At the ML-r2SCAN+rVV10 level, amorphous Ge9In18Se73 (remark: a learned potential made the glass) shows a formation energy per atom (E_form) of -0.27 eV/atom.

At the ML-r2SCAN+rVV10 level, amorphous Ta48Y27Hf13Fe12 oxide (remark: a learned potential made the glass) shows a formation energy per atom (E_form) of -3.30 eV/atom.

At the ML-r2SCAN+rVV10 level, amorphous GaSnTe (atomic ratio Ga:Sn:Te = 20:15:65) (remark: a learned potential made the glass) shows a formation energy per atom (E_form) of -0.16 eV/atom.

At the ML-r2SCAN+rVV10 level, amorphous NbSbTe (atomic ratio Nb:Sb:Te = 22:48:30) (remark: a learned potential made the glass) shows a formation energy per atom (E_form) of -0.08 eV/atom.